- melt-quenched amorphous Si<sub>0.65</sub>La<sub>0.19</sub>Al<sub>0.16</sub>O<sub>x</sub>: ML-r2SCAN (remark: a learned potential made the glass) static dielectric constant 7.7
- In1 Ru1 Tb1 (11-21) surface (P-62m): an ML model of the study of adsorption in HSE06 (starting from r2SCAN's structures) adsorption energy of CH3 by HSE06 0.31 eV
- C<sub>16</sub>H<sub>30</sub>Al<sub>2</sub>N<sub>2</sub>O<sub>2</sub> (P-1): ML-r2SCAN+rVV10 hole mass 8.1 m_e
- In0.1875Al0.3125Ga0.5As/Al0.25Ga0.75As on In0.375Ga0.625As(001): ML-HSE06 + spin-orbit coupling (remark: this method failed a lab check) electron barrier from the first layer into the second 0.01 eV
- amorphous Sb95Sr5 oxide: ML-r2SCAN+rVV10 (remark: a learned potential made the glass) Young's modulus 74 GPa
- YNi3 on 3C-SiC(001): ML-r2SCAN with HSE06 band edges (remark: this method failed a lab check) electron barrier 0.53 eV
- Al13 At12 Cd2 I12 (P-31c): ML-r2SCAN+U+rVV10 energy of formation -0.55 eV per atom
- β-Al0.75Ga1.25O3/β-AlIn0.5Ga0.5O3 on β-Ga2O3(010): an ML model of a dielectric-dependent hybrid + spin-orbit coupling (remark: this method failed a lab check) hole barrier from the first layer into the second 0.07 eV
- Cu2 Se9 Ta2 Te3 Ti4 (210) surface (P23): ML-r2SCAN work function 4.92 eV
- Bi1 In2 (I4/mmm): ML-r2SCAN+rVV10 shear modulus 8.4 GPa
- beta-LiAsSe<sub>2</sub>: ML-r2SCAN+rVV10 mean electron mass 0.33 electron masses
- Ge1 N1 Ta2 (P6<sub>3</sub>/mmc), interstitial N (N<sub>i</sub>) diffusion, path: the easiest: ML-r2SCAN on a learned potential's paths migration barrier 1.09 eV
- ScTi2TaN4 (P2/m): ML-HSE06 predicted band gap 0.00 eV
- Ca1 Ni1 Sr1 (10-1) surface (P2<sub>1</sub>/m): ML-RPBE adsorption energy of O by RPBE -2.13 eV
- amorphous Y0.6As0.4O1.9 on 4H-SiC: ML-r2SCAN with hybrid band edges (remark: a learned potential made the glass; this method failed a lab check) electron barrier 0.50 eV
- ThTi3P4 (I-4): ML-r2SCAN predicted band gap 0.00 eV
- Sc2Ga2W6C5 (I-4m2): ML-r2SCAN energy of formation -0.27 eV per atom
- O5 Si12 Y4 (P-3m1): ML-r2SCAN energy of formation -1.60 eV per atom
- Ge1 Pa1 Tc1 (P4/nmm): ML-r2SCAN plasma frequency 2.96 eV
- Mg2 N2 Zn1 (I4/mmm): ML-r2SCANh (remark: without LO-TO splitting) top optical phonon 755 cm⁻¹
- amorphous SiO<sub>2</sub>/HfO<sub>2</sub> with a mixed-oxide dipole layer (50% Ag, 50% Lu, 10.9×10¹⁴ cations/cm²): ML-r2SCAN (remark: a learned potential made the glass; this method failed a lab check; the HfO2 is largely crystalline) threshold shift -0.804 V
- N3 S3 Si2 Ti1 (P2<sub>1</sub>/m): ML-r2SCAN+rVV10 energy of formation -1.15 eV per atom
- RhSF (C2/m): ML-r2SCAN+rVV10 hole mass 2.17 m_e
- Zr (P6<sub>3</sub>/mmc), isolated P impurity: ML-r2SCAN heat of solution from its element -1.48 eV
- Bi (C2/m), dilute Ba solute: ML-r2SCAN+rVV10 heat of solution from its element -1.81 eV
- Ba3 O4 Pb1 (Pm-3m): ML-r2SCAN+rVV10 mean electron mass 0.38 electron masses
- melt-quenched amorphous Sr<sub>0.4</sub>Si<sub>0.29</sub>Mg<sub>0.19</sub>Sc<sub>0.12</sub>O<sub>x</sub>: ML-r2SCAN (remark: a learned potential made the glass) formation energy -3.19 eV/atom
- Ga1 In1 Se2 (P3m1): ML-r2SCAN static permittivity 10.0
- a-SiO<sub>2</sub>/a-HfO<sub>2</sub> (oxide layer: 50% Ge + 50% Zr): ML-r2SCAN (remark: a learned potential made the glass; this method failed a lab check; the HfO2 is largely crystalline) threshold shift -0.083 V
- C6 Cd1 N6 O6 Zn2 (P-3m1): ML-HSE06 electronic permittivity 2.78
- Ag2 Pu1 Rb2 S4 (C2/m), S vacancy defect, at the allowed chemical potentials that minimize its formation energy: ML-r2SCAN+rVV10 with HSE06 band edges (remark: further charges may be stable) formation energy with Fermi level in mid gap 1.31 eV
- film of rhombohedral La<sub>4</sub>Ti<sub>3</sub>O<sub>12</sub>(0001) on rhombohedral Al<sub>2</sub>O<sub>3</sub>(0001): ML-r2SCAN+rVV10 (remark: this method failed a lab check) work of separation 2.47 J/m²